Machine-learning estimates, not calculations

| Compound | Theory | Remark | Work of separation [J/m²] |
|---|---|---|---|
| MgCu2-type NdPt2(110)/hexagonal HfB2(10-11) stack | surrogate r2SCAN+rVV10 | - | 3.4 |
| Pb(111) on NbN(001) (rock salt structure) | surrogate r2SCAN+rVV10 | this method has passed no lab check, and failed one on pairs that react | 1 |